Surrogate-model predictions for known or invented materials (not simulated directly).

When Ca$_{14}$NbAsP$_{28}$Ru$_{8}$ [P2$_{1}$, no. 4] is calculated with ML-r²SCAN and PBEsol+U, the magnitude of the hydrostatic piezoelectric coefficient d$_{h}$ is 1.3 pC/N.
We ran ML-r2SCAN on K$_{2}$AlBSe$_{4}$ [I-4, no. 82] and found that its magnitude of the hydrostatic piezoelectric coefficient d$_{h}$ is 0.1 pC/N.
We ran ML-r²SCAN+U and HSE06 on Ca3Y3WS7O6 [C2221] and found that its magnitude of the hydrostatic piezoelectric coefficient d$_{h}$ is 0.0 pC/N.
When Ca$_{3}$Lu$_{4}$S$_{9}$ [R3, no. 146] is calculated with ML-r2SCAN, the magnitude of the hydrostatic piezoelectric coefficient d$_{h}$ is 1.4 pC/N.
When Y$_{12}$ZrO$_{20}$ [I23, no. 197] is calculated with ML-r2SCAN, the magnitude of the hydrostatic piezoelectric coefficient d$_{h}$ is 0.1 pC/N.
We ran ML-r²SCAN+rVV10 and r²SCAN on LiCaAs [P-6m2] and found that its magnitude of the hydrostatic piezoelectric coefficient d$_{h}$ is 0.3 pC/N.
We ran ML-r²SCAN+rVV10 and r²SCAN on LiSc$_{5}$S$_{8}$ [F-43m, no. 216] and found that its magnitude of the hydrostatic piezoelectric coefficient d$_{h}$ is 0.2 pC/N.
We ran ML-r2SCAN on Cs2RbSc9O15 [P3m1] and found that its magnitude of the hydrostatic piezoelectric coefficient d$_{h}$ is 0.8 pC/N.
When BaCu$_{2}$SnSeO$_{3}$ [P1, no. 1] is calculated with ML-r²SCAN+rVV10 and r²SCAN, the magnitude of the hydrostatic piezoelectric coefficient d$_{h}$ is 6.0 pC/N.
When AgIn$_{4}$AlTe$_{8}$ [P-42m, no. 111] is calculated with ML-r²SCAN+rVV10 and r²SCAN, the magnitude of the hydrostatic piezoelectric coefficient d$_{h}$ is 0.1 pC/N.
When NaDyNiWO$_{6}$ [P2$_{1}$, no. 4] is calculated with ML-r²SCAN+U and HSE06, the magnitude of the hydrostatic piezoelectric coefficient d$_{h}$ is 2.6 pC/N.
We ran ML-r²SCAN+rVV10 and r²SCAN on Na$_{3}$TeAs$_{2}$Se$_{5}$ [P-43m, no. 215] and found that its magnitude of the hydrostatic piezoelectric coefficient d$_{h}$ is 0.8 pC/N.
We ran ML-r²SCAN+rVV10 and r²SCAN on MgAl$_{2}$Zn$_{4}$Se$_{4}$O$_{4}$ [P-43m, no. 215] and found that its magnitude of the hydrostatic piezoelectric coefficient d$_{h}$ is 0.1 pC/N.
We ran ML-r²SCAN+rVV10 and r²SCAN on Al$_{4}$InGa$_{2}$P$_{5}$N$_{2}$ [Ima2, no. 46] and found that its magnitude of the hydrostatic piezoelectric coefficient d$_{h}$ is 0.5 pC/N.
When Al$_{2}$SiSe [I-42d, no. 122] is calculated with ML-r2SCAN, the magnitude of the hydrostatic piezoelectric coefficient d$_{h}$ is 0.0 pC/N.
When BaSiTeO$_{6}$ [P312, no. 149] is calculated with ML-r2SCAN, the magnitude of the hydrostatic piezoelectric coefficient d$_{h}$ is 0.0 pC/N.